Surrogate-model predictions

crystal	theory	remark	work of separation [J/m²]
P63/mmc Ti3SiC2(0001) on R-3c Al2O3(01-12)	estimated r2SCAN+rVV10	this method failed a lab check: work of separation	2.53